A fitted model's guesses (not first-principles results):

Calculations on BaNd2O5Pd(110) in No. 127 (from the bulk band edges) with ML-HSE06 (remark: 4f levels left out) yield an ionization energy of 3.95 eV.
Calculations on the (100) surface of BiInS3 in Pnma (from the bulk band edges) with ML-r²SCAN+rVV10 yield an ionization energy of 6.37 eV.
Calculations on the (31-2) surface of Sc4Hf2Si6O19N2 in C2/m (from the bulk band edges) with ML-HSE06 yield an ionization energy of 7.40 eV.
Calculations on BaBi2SSnSr2(10-1) in No. 2 (from the bulk band edges) with ML-HSE06 yield an ionization energy of 3.49 eV.
With ML-r2SCAN, we obtain for Na3O8P2Tl(023) in No. 12 (from the bulk band edges) an ionization energy of 6.76 eV.
Calculations on FeO5S2(001) in No. 15 (from the bulk band edges) with ML-r²SCAN+U yield an ionization energy of 5.88 eV.
With ML-r2SCAN, we obtain for In2O5Sn(100) in No. 62 (from the bulk band edges) an ionization energy of 7.23 eV.
With ML-r2SCAN, we obtain for NdO9Sb3(001) in No. 63 (from the bulk band edges) (remark: 4f levels left out) an ionization energy of 5.81 eV.
With ML-r2SCAN, we obtain for Na2PbSn4Zn(010) in No. 9 (from the bulk band edges) an ionization energy of 3.85 eV.
With ML-r2SCAN, we obtain for the (010) surface of Mg3ZnO4 in Cm (from the bulk band edges) an ionization energy of 5.85 eV.
With ML-HSE06, we obtain for GaInS3(10-10) in No. 159 (from the bulk band edges) an ionization energy of 6.75 eV.
Calculations on Ba2O7SrTi2(100) in No. 44 (from the bulk band edges) with ML-r2SCAN yield an ionization energy of 4.16 eV.